At the ML-DFT (r2SCAN) level, a single S ↔ Se site swap in ordered ZnSe₀.₂₅S₀.₇₅ (space group P-43m, no. 215) (charge: 0) shows a formation energy of a close antisite pair of -0.06 eV.